Estimated by a model fitted to DFT

[ML-estimated r²SCAN+rVV10] Ca(001) on Sc2O3(110) (bixbyite structure) (remark: this method failed a lab check: a work of adhesion's change between two substrates): interface separation energy = 1.2 J m⁻²
[ML-estimated r²SCAN+rVV10] TiAl(001) on TiB2(10-11): work of separation per unit area = 4.97 J m⁻²
[ML-estimated r²SCAN+rVV10] Pt3Sn(111) on SrMoO4(001) (scheelite structure) (remark: this method failed a lab check: a work of adhesion's change between two substrates): interface separation energy = 0.7 J m⁻²
[ML-estimated r²SCAN+rVV10] Zn(0001) on Os(0001): work of separation per unit area = 3.23 J m⁻²
[ML-estimated r²SCAN+rVV10] LiGa(100) on AcH2(110): work of separation per unit area = 1.26 J m⁻²
[ML-estimated r²SCAN+rVV10] Os(0001) deposited on Sr-terminated SrHfO3(101) (orthorhombic perovskite structure) (remark: this method failed a lab check: a work of adhesion's change between two substrates): interface separation energy = 0.87 J m⁻²
[ML-estimated r²SCAN+rVV10] Fm-3m InTe(110) on Pm-3m Ba3SnO(110): work of separation per unit area = 1.2 J m⁻²
[ML-estimated r²SCAN+rVV10] MoC(10-10) on KN3(112) (remark: this method failed a lab check: work of separation): work of separation per unit area = 0.79 J m⁻²
[ML-estimated r²SCAN+rVV10] Cd(0001) deposited on WSi2(001) (molybdenum disilicide structure) (remark: this method has passed no lab check, and failed one on pairs that react): interface separation energy = 1.58 J m⁻²
[ML-estimated r²SCAN+rVV10] PtCoO2(01-12) on Mo2C(101): work of separation per unit area = 3.1 J m⁻²
[ML-estimated r²SCAN+rVV10] Tb(10-10) on MoC(11-20): work of separation per unit area = 3.81 J m⁻²
[ML-estimated r²SCAN+rVV10] cubic CdSe(110) on RbGeI3(110): work of separation per unit area = 0.25 J m⁻²
[ML-estimated r²SCAN+rVV10] P63/mcm Zr5Al3C(0001) on P63mc CdSe(0001)B (remark: this method failed a lab check: work of separation): work of separation per unit area = 2.16 J m⁻²
[ML-estimated r²SCAN+rVV10] V2GaC(0001) on Nb3Te(111): work of separation per unit area = 4.14 J m⁻²
[ML-estimated r²SCAN+rVV10] Pnma SrCaSn(100) on Fm-3m Li2Te(110): work of separation per unit area = 0.69 J m⁻²
[ML-estimated r²SCAN+rVV10] Ir2Si(001) on NiS(11-20): work of separation per unit area = 2.31 J m⁻²
[ML-estimated r²SCAN+rVV10] P6/mmm ThNi2(0001) on Pm-3m YbPd(111): work of separation per unit area = 3.36 J m⁻²
[ML-estimated r²SCAN+rVV10] Ir(001) deposited on ZrN(001) (rock salt structure) (remark: this method has passed no lab check, and failed one on pairs that react): interface separation energy = 4.05 J m⁻²
[ML-estimated r²SCAN+rVV10] Pt(111) deposited on Sr-terminated SrZrO3(101) (orthorhombic perovskite structure) (remark: this method failed a lab check: a work of adhesion's change between two substrates): interface separation energy = 1.22 J m⁻²
[ML-estimated r²SCAN+rVV10] WB(112) on VTc(100): work of separation per unit area = 5.71 J m⁻²
[ML-estimated r²SCAN+rVV10] R-3m Bi(0001) on P63/mcm Hf5Al3N(0001): work of separation per unit area = 1.83 J m⁻²
[ML-estimated r²SCAN+rVV10] Au(111) on Nb5Si3(100): work of separation per unit area = 3.44 J m⁻²
[ML-estimated r²SCAN+rVV10] Pd3Sn(111) on PrSF(001) (remark: this method failed a lab check: work of separation): work of separation per unit area = 1.08 J m⁻²
[ML-estimated r²SCAN+rVV10] CaI2(0001) on BaO(100): work of separation per unit area = 0.21 J m⁻²